Approximate values: calculated results with some random noise added.

Our approximate r2SCAN+rVV10 estimate of the work of separation for Mg(0001)/Al-terminated Ta2AlC(0001) is 2.11 J/m².
For reference, the approximate r2SCAN+rVV10 work of separation for Fm-3m ScS(100) on an I-42d MgGeAs2(001) substrate (remark: this method failed a lab check: work of separation) is about 1.05 J/m².
The approximate r2SCAN+rVV10 functional places the work of separation for Mo(110) on Al2SiO5(101) (andalusite structure) (remark: this method failed a lab check: a work of adhesion's change between two substrates) at 1.7 J/m².
If you need the work of separation for Sb(0001)/SnO2(100) (remark: this method failed a lab check: a work of adhesion's change between two substrates), approximate r2SCAN+rVV10 gives 0.6 J/m².
In this work, the work of separation for bilayer CrPS3 (remark: this method failed a lab check: work of separation) at the approximate r2SCAN+rVV10 level is 0.27 J/m².
For R-3m LiCoO2(10-14) on a P-4m2 CdZnTe2(001) [zincblende (100)] substrate, the work of separation expected from approximate r2SCAN+rVV10 is 0.8 J/m².
The value we adopt for the approximate r2SCAN+rVV10 work of separation of Fm-3m BaS(100) on a Pnma YF3(010) substrate is about 0.3 J/m².
Checked the approximate r2SCAN+rVV10 work of separation for Rh(111)/CaF2(111) (remark: this method failed a lab check: a work of adhesion's change between two substrates) and got about 0.8 J/m².
The approximate r2SCAN+rVV10 number for the work of separation of Pnma CaSnO3(010) on a Fm-3m HoN(100) substrate is about 1.43 J/m².
For a system consisting of P6_3/mmc WSe2(0001) on an I-42m Ag2ZnSnS4(001) substrate, the approximate r2SCAN+rVV10 work of separation is about 0.95 J/m².
Within the approximate r2SCAN+rVV10 approximation, the work of separation for R-3m PdCoO2(01-12) on an Ibam SiSe2(010) substrate (remark: this method failed a lab check: work of separation) takes the value 0.6 J/m².
We report the approximate r2SCAN+rVV10 work of separation for P6/mmm SrPd5(0001) on a P6_3/mmc MoS2(0001) substrate (remark: this method failed a lab check: work of separation) as about 2.20 J/m².
Within approximate r2SCAN+rVV10, the work of separation for R3m NiS(11-20) on an I-42d CuGaTe2(110) substrate (remark: this method failed a lab check: work of separation) comes to 0.35 J/m².
Modelling P4_2/mnm SnO2(100) on a P2_1/m HfSe3(001) substrate with approximate r2SCAN+rVV10, one finds that the work of separation is 0.62 J/m².
Approximate r2SCAN+rVV10 predicts the work of separation for Cc Ga2Se3(010) on a Pn-3m SiC2N4(110) substrate to be 0.9 J/m².
